Machine-learning estimates for known or invented materials.

ML-r2SCAN meta-GGA run on Nb3Mg/a-Al2O3 gate stack (remark: a learned potential made the glass; this method failed a lab check) finished: Φm,eff = 3.5 eV
ML-r2SCAN meta-GGA run on Rh3Zr/a-ZrO2 gate stack (remark: a learned potential made the glass; this method failed a lab check) finished: Φm,eff = 4.4 eV